| Crystal | Symmetry | Case | Theory | Ionization energy [eV] |
|---|---|---|---|---|
| tin(II) tungstate (101) surface | I4_1/a | - | ML-r²SCAN | 6.02 |
| SrTi6O13 (1-10) surface | P-1 | - | ML-r²SCAN | 7.27 |
| Ba2ScGaO5 (011) surface | Imma | - | ML-r²SCAN | 3.87 |
| KAlO2 | I-42d | (213) surface | ML-r²SCAN | 3.84 |
| CaSiSeO6 (2-1-12) surface | P312 | - | ML-r2SCAN+rVV10 | 7.04 |
| NaYTe2 (10-14) surface | R-3m | - | ML-r2SCAN+rVV10 | 5.05 |
| SrTe2O5 (101) surface | P2_1/c | - | ML-r²SCAN | 6.13 |
| Ba12Cl5F19 (21-31) surface | P-62m | - | ML-r²SCAN | 6.31 |
| Rb3Sc3HfSe8 (10-14) surface | R-3m | - | ML-r2SCAN+rVV10 | 4.78 |
| Ba2RuO6 (10-1) surface | P-1 | - | ML-r²SCAN | 5.31 |
| δ-strontium metasilicate (001) surface | - | - | ML-r²SCAN | 5.84 |
| Ba2Ca3Si2N6 (11-1) surface | C2/c | - | ML-r²SCAN | 2.02 |